{"compound": "InAlP (68.75% In)/AlAsP (6.25% P) heterojunction, (110) orientation, at the in-plane lattice constant of AlAs0.625Sb0.375", "method": "ML-HSE06 + spin-orbit coupling", "remark": "this method failed a lab check", "conduction band lineup (AlAs0.9375P0.0625 measured from In0.6875Al0.3125P) [eV]": 0.09}
{"compound": "4M-YSeF", "system": "Na_i center, defect formation energy minimized over growth conditions", "method": "ML-r2SCAN with HSE06 band edges", "remark": "further charges may be stable", "formation energy for EF in the middle of the band gap [eV]": 0.40}
{"compound": "MnO2(100) (P42/mnm)/CuAlS2(110) (I-42d) junction", "method": "ML-r2SCAN+rVV10 with HSE06 band edges", "valence band lineup (MnO2 measured from CuAlS2) [eV]": -0.84}
{"compound": "In2O3(11−20) (corundum type) covered by CuZn(110)", "method": "ML-r2SCAN+rVV10", "remark": "this method failed a lab check", "ideal work of separation (W_sep) [J/m2]": 1.46}
{"compound": "hexagonal LaNi3Ag2", "space_group": "P63/mmc, no. 194", "method": "ML-r2SCAN meta-GGA", "E_f [eV/atom]": -0.10}
{"compound": "rhombohedral Rh2Ge3Se3", "space_group": "R-3, no. 148", "system": "Se_Rh center", "method": "ML-r2SCAN with HSE06 band edges", "remark": "further charges may be stable", "trap level Et − Ev (1+/0) [eV]": 0.36}
{"compound": "monoclinic SrGeN2", "space_group": "C2, no. 5", "method": "ML-r2SCAN meta-GGA", "optical permittivity ε_opt": 5.07}
{"compound": "orthorhombic TaMn2Be4", "space_group": "Immm, no. 71", "system": "V_Mn^{0} center, manganese chemical potential at its upper limit", "method": "ML-r2SCAN meta-GGA", "defect formation enthalpy ΔHf [eV]": 2.35}